Estimated by a model fitted to DFT

compound, method, remark, work of separation [J/m²]
Pm-3m SrZrO3(110) on Pm-3m Sr3BiN(110), surrogate r2SCAN+rVV10, -, 0.6
thallium (0001)–rhombohedral MoB2-structured molybdenum diboride (10−14) interface, surrogate r2SCAN+rVV10, "this method has passed no lab check, and failed one on pairs that react", 1.6
film of I4/mcm Ta2Ni (101) on P6/mmm CoSn (20-21), surrogate r2SCAN+rVV10, -, 4
film of Fm-3m diiridium phosphide (110) on P6_3/mmc barium nickelate (10-10), surrogate r2SCAN+rVV10, this method failed a lab check: work of separation, 0.6
Pnma NiGe(011) on P63/mmc Zr3Al3C5(0001), surrogate r2SCAN+rVV10, -, 2.2
film of Pnma dicobalt silicide (101) on P6/mmm zirconium diboride (11-20), surrogate r2SCAN+rVV10, -, 5
film of Fddd titanium digermanide (111) on Pm-3m iron rhodium (100), surrogate r2SCAN+rVV10, -, 3
film of Pnnm iron diarsenide (001) on Pnma calcium orthogermanate (010), surrogate r2SCAN+rVV10, -, 1.2
film of P2/c magnesium tungstate (11-1) on P4_2/mnm zinc fluoride (101), surrogate r2SCAN+rVV10, -, 0.7
film of Pbam Ru5Si3 (010) on Pmmn Ag3Sn (100), surrogate r2SCAN+rVV10, -, 2.5
film of R-3m molybdenum diboride (10-11) on Fm-3m actinium dihydride (111), surrogate r2SCAN+rVV10, -, 2.3